Estimated by a model fitted to DFT

Calculations on the RuO$_{2}$ (101) [P4$_{2}$/mnm]/Mo$_{2}$B (001) [I4/mcm] interface with ML-estimated r2SCAN+rVV10 yield a work of separation of 4.63 J/m².
With ML-estimated r2SCAN+rVV10, we obtain for the LaCuO$_{3}$ (11$\bar{2}$0) [R$\bar{3}$c]/La$_{2}$TiO$_{5}$ (001) [Pnma] interface (remark: this method failed a lab check: work of separation) a work of separation of 1.79 J/m².